Estimated by a model fitted to DFT

* polar orthorhombic HfO2, single Lu atom replacing Hf next to the Hf vacancy: ML-predicted HSE06 binding energy (attraction positive) for Lu_Hf(-1) + v_Hf(-1) → Lu_Hf–v_Hf(-2) 0.06 eV